Values estimated by a neural network for real and hypothetical materials:

We ran ML-r²SCAN on Ti2Al3Co9Pt2 in P4/mmm and found that its plasma frequency along the direction where it is lowest is 2.0 eV. We ran ML-r²SCAN on Hf5Ru6Sc in Immm and found that its plasma frequency along the direction where it is lowest is 4.6 eV. We ran ML-r²SCAN on Pd5RhSb in P4/mmm and found that its plasma frequency along the direction where it is lowest is 4.1 eV. We ran ML-r²SCAN on Nb3WAl in C2/m and found that its plasma frequency along the direction where it is lowest is 2.6 eV. We ran ML-r²SCAN on LaCoRh2B in Pm and found that its plasma frequency along the direction where it is lowest is 2.3 eV. We ran ML-r²SCAN on CaMnIn7Pd9 in I4mm and found that its plasma frequency along the direction where it is lowest is 4.6 eV. When LaMg3Pd3 in P63/m is calculated with ML-r²SCAN, the plasma frequency along the direction where it is lowest is 3.2 eV. When La3Be3Zn3Os2Ru in I4/m is calculated with ML-r2SCAN+rVV10, the plasma frequency along the direction where it is lowest is 2.8 eV. We ran ML-r²SCAN on NbTi5Zn4 in P4/mmm and found that its plasma frequency along the direction where it is lowest is 1.2 eV. When TiAg2 in Cmcm is calculated with ML-r²SCAN, the plasma frequency along the direction where it is lowest is 2.3 eV. When La14HfSi7Au7 in P21/m is calculated with ML-r²SCAN, the plasma frequency along the direction where it is lowest is 1.1 eV. When Ca2MgGa7 in P-4m2 is calculated with ML-r²SCAN, the plasma frequency along the direction where it is lowest is 2.3 eV. We ran ML-r²SCAN on Ti3Ir5 in Cmmm and found that its plasma frequency along the direction where it is lowest is 3.3 eV. When Zn3Co2Pd4O3 in P3m1 is calculated with ML-r²SCAN, the plasma frequency along the direction where it is lowest is 1.0 eV. We ran ML-r²SCAN on Pt8Sn2S in Immm and found that its plasma frequency along the direction where it is lowest is 2.7 eV. When Sc10Ge3O3 in P-62m is calculated with ML-r²SCAN, the plasma frequency along the direction where it is lowest is 1.8 eV.